1. ZnAg4P12 in P21, cerium dopant on a silver site: ML-r2SCAN with HSE06 band edges (remark: further charges may be stable) donor level (+1/0) above E_v 1.20 eV
2. CaSn2Co in Pnma, (100) surface: ML-r²SCAN surface energy γ 0.79 J/m²
3. PbSnO3/Ba0.5Sr0.5Hf0.25Ti0.75O3 on CaZr0.5Ge0.5O3(001): an ML model of a dielectric-dependent hybrid+SOC (remark: this method failed a lab check) ΔE_c (Ba0.5Sr0.5Hf0.25Ti0.75O3 relative to PbSnO3) -0.14 eV
4. BeZnSi2P4 in Pnma, orthorhombic: ML-r²SCAN estimated band gap 1.33 eV
5. amorphous gallium-silicon-tellurium (10 at.% Ga, 33 at.% Si and 57 at.% Te): ML-r²SCAN (remark: a learned potential made the glass) static dielectric constant ε_0 11.4
6. Zn11Ge4Sb6P16 in C2: ML-r2SCAN+rVV10 bulk elastic modulus 73 GPa
7. amorphous tantalum-silicon-boron-phosphorus (5 at.% Ta, 6 at.% Si, 44 at.% B and 45 at.% P): ML-r²SCAN (remark: a learned potential made the glass; the modulus is about 15% above a fully relaxed glass's) elastic modulus 124 GPa
8. ordered In0.5Ga1.5O3 in Cm, monoclinic, (001) face, from the bulk band edges: ML-r2SCAN+rVV10 ionization energy 8.08 eV